1. junction between Al$_{0.25}$Ga$_{0.75}$As and AlAs$_{0.4375}$P$_{0.5625}$, coherently strained to (110)-oriented GaAs: ML-HSE06 with spin–orbit coupling (remark: this method failed a lab check) ΔE$_{c}$ (AlAs$_{0.4375}$P$_{0.5625}$ relative to Al$_{0.25}$Ga$_{0.75}$As) -0.26 eV